# Approximate values from a learned model for real and hypothetical materials

Q: What does ML-r2SCAN meta-GGA give for Rb4NaLi3Hg4F16 (I4/mmm)?
A: The hole mass is 2.73 m_e.

Task: estimate the ML-r2SCAN+rVV10 result for FrOBr (No. 62).
Answer: hole mass 5.5 m_e

Task: estimate the ML-r2SCAN+rVV10 result for In3AlSb4 (No. 215).
Answer: hole mass 0.34 m_e

Q: What does ML-r2SCAN+rVV10 give for Tl5GaCl8 (No. 216)?
A: The hole mass is 2.33 m_e.

Q: What does ML-r2SCAN+rVV10 give for Rb7LiHf3Ag6Te12Se (No. 2)?
A: The hole mass is 1.06 m_e.

Q: What does ML-r2SCAN, averaged at 300 K, over all directions give for In4Ni3W3N12 (No. 167)?
A: The mean hole mass is 2.10 mₑ.

Task: estimate the ML-r2SCAN meta-GGA result for Cs2NaPrF6 (No. 225).
Answer: hole mass 8.3 m_e

Task: estimate the ML-r2SCAN+rVV10, averaged at 300 K result for CdCoInOF5 (Pca21).
Answer: mean hole mass 13.8 mₑ